{"formula": "SrGa₂O₄", "sg": "Ama2", "xc": "ML-r2SCAN+SOC", "CB spin splitting [meV]": 0.0}
{"formula": "PaO2At", "sg": "Cmcm", "xc": "ML-r2SCAN+SOC", "CB spin splitting [meV]": 0.0}
{"formula": "Rb₂KZrOBr₅", "sg": "Pc", "xc": "ML-r2SCAN+SOC", "CB spin splitting [meV]": 0.2}
{"formula": "FrRb₂Br₃O₉", "sg": "I4mm", "xc": "ML-r2SCAN+SOC", "CB spin splitting [meV]": 7.2}
{"formula": "K₁₂Np₂Sn₂As₂S₉", "sg": "Pca2₁", "xc": "ML-r2SCAN+SOC", "CB spin splitting [meV]": 1.8}
{"formula": "NaZr₂(AsO₄)₃", "sg": "R3̄c", "xc": "ML-r2SCAN+SOC", "CB spin splitting [meV]": 0.0}
{"formula": "K₃LuI₆", "sg": "P6₃22", "xc": "ML-r2SCAN+SOC", "CB spin splitting [meV]": 0.2}
{"formula": "ZnBiF5", "sg": "Cc", "xc": "ML-r2SCAN+SOC", "CB spin splitting [meV]": 93.0}
{"formula": "GdBiO3", "sg": "Pnma", "xc": "ML-r2SCAN+SOC", "CB spin splitting [meV]": 0.0}
{"formula": "Ra₂PtThO₆", "sg": "Fm3̄m", "xc": "ML-r2SCAN+SOC", "CB spin splitting [meV]": 0.0}
{"formula": "CsLaGeS₄", "sg": "P2₁/m", "xc": "ML-r2SCAN+SOC", "CB spin splitting [meV]": 0.0}
{"formula": "LiB₅O₂N₄", "sg": "P2/m", "xc": "ML-r2SCAN+SOC", "CB spin splitting [meV]": 0.0}